What's the ML-estimated band gap energy of Sb0.5Tb1.5S3? It's 1.6 electronvolts.
Room-temperature ML-estimated melting point of Ce2P17 (R-3m): 985 kelvins